According to ML-r²SCAN+rVV10, Ag₃BiSe₃ (No. 161) (at 300 kelvin) has a phonon frequency below which 90% of the heat is carried of 81 1/cm. At the ML-r²SCAN level, CaCuAs (No. 129) (at 300 kelvin) shows a phonon frequency below which 90% of the heat is carried of 154 1/cm. At the ML-r²SCAN level, SrLaO₂F (No. 63) (at 300 kelvin) shows a phonon frequency below which 90% of the heat is carried of 252 1/cm. According to ML-r²SCAN, CsKPtH₂ (No. 160) (at 300 kelvin) has a phonon frequency below which 90% of the heat is carried of 68.1 1/cm. At the ML-r²SCAN level, Sr₂ZnCrO₃S (No. 129) (at 300 kelvin) shows a phonon frequency below which 90% of the heat is carried of 308 1/cm. According to ML-r²SCAN+rVV10, SrSc₂Ge₃S₇ (No. 164) (at 300 kelvin) has a phonon frequency below which 90% of the heat is carried of 155 1/cm. According to ML-r²SCAN+rVV10, Hf₂TeS₃ (No. 12) (at 300 kelvin) has a phonon frequency below which 90% of the heat is carried of 86 1/cm. At the ML-r²SCAN level, HfMg₇Sc₂Al₄Se₁₈ (No. 2) (at 300 kelvin) shows a phonon frequency below which 90% of the heat is carried of 90 1/cm. At the ML-r²SCAN level, Sr₂GeZnO₂Se₂ (No. 156) (at 300 kelvin) shows a phonon frequency below which 90% of the heat is carried of 128 1/cm. At the ML-r²SCAN level, SZnW₂O₈ (No. 1) (at 300 kelvin) shows a phonon frequency below which 90% of the heat is carried of 170 1/cm. At the ML-r²SCAN level, NiTc₂O₈ (No. 164) (at 300 kelvin) shows a phonon frequency below which 90% of the heat is carried of 170 1/cm. According to ML-r²SCAN, Sr₅Ru₂O₉Br₂ (No. 194) (at 300 kelvin) has a phonon frequency below which 90% of the heat is carried of 295 1/cm. According to ML-r²SCAN+rVV10, MgMo₃F₂₀ (No. 10) (at 300 kelvin) has a phonon frequency below which 90% of the heat is carried of 218 1/cm. At the ML-r²SCAN+U level, Mg2NiTa2O8 (C2/c) (at 300 K) shows a phonon frequency below which 90% of the heat is carried of 222 1/cm. At the ML-r²SCAN level, Ra₇CuSi₉N₁₇ (No. 159) (at 300 kelvin) shows a phonon frequency below which 90% of the heat is carried of 375 1/cm. According to ML-r²SCAN+U+rVV10, AlBAs₂O₆ (No. 58) (at 300 kelvin) has a phonon frequency below which 90% of the heat is carried of 213 1/cm.